## β-Ga2O3/β-AlIn0.25Ga0.75O3 on β-AlGaO3(001)
an ML model of a dielectric-dependent hybrid + spin-orbit coupling results
remark: this method failed a lab check
conduction band step from β-Ga₂O₃ to β-AlIn₀.₂₅Ga₀.₇₅O₃: 0.53 eV

## KTaO3/AgSbO3 on SrTiO3(001)
an ML model of a dielectric-dependent hybrid + spin-orbit coupling results
remark: this method failed a lab check
conduction band step from KTaO₃ to AgSbO₃: -2.10 eV

## β-In0.25Ga1.75O3/β-AlGaO3 on β-Al1.25In0.5Ga0.25O3(001)
an ML model of a dielectric-dependent hybrid + spin-orbit coupling results
remark: this method failed a lab check
conduction band step from β-In₀.₂₅Ga₁.₇₅O₃ to β-AlGaO₃: 1.03 eV

## BaZrO₃/KNbO₃ heterojunction, coherently strained to (001)-oriented BaGeO₃
an ML model of a dielectric-dependent hybrid + spin-orbit coupling results
remark: this method failed a lab check
conduction band step from BaZrO₃ to KNbO₃: -1.97 eV

## Ba₀.₅Ca₀.₅HfO₃/PbTiO₃ heterojunction, coherently strained to (001)-oriented PrScO₃
an ML model of a dielectric-dependent hybrid + spin-orbit coupling results
remark: this method failed a lab check
conduction band step from Ba₀.₅Ca₀.₅HfO₃ to PbTiO₃: -2.16 eV

## β-Al₁.₂₅In₀.₂₅Ga₀.₅O₃/β-Al₀.₇₅In₀.₂₅GaO₃ heterojunction, coherently strained to (2̄01)-oriented β-Ga₂O₃
an ML model of a dielectric-dependent hybrid + spin-orbit coupling results
remark: this method failed a lab check
conduction band step from β-Al₁.₂₅In₀.₂₅Ga₀.₅O₃ to β-Al₀.₇₅In₀.₂₅GaO₃: -0.25 eV

## CaSnO3/NaTa0.25Sb0.75O3 on KTa0.25Sb0.75O3(001)
an ML model of a dielectric-dependent hybrid + spin-orbit coupling results
remark: this method failed a lab check
conduction band step from CaSnO₃ to NaTa₀.₂₅Sb₀.₇₅O₃: -0.93 eV

## Ba0.5Sr0.5Zr0.25Ti0.75O3/Ba0.5Ca0.5TiO3 on Sr0.5Pb0.5Zr0.25Ti0.75O3(001)
an ML model of a dielectric-dependent hybrid + spin-orbit coupling results
remark: this method failed a lab check
conduction band step from Ba₀.₅Sr₀.₅Zr₀.₂₅Ti₀.₇₅O₃ to Ba₀.₅Ca₀.₅TiO₃: -0.01 eV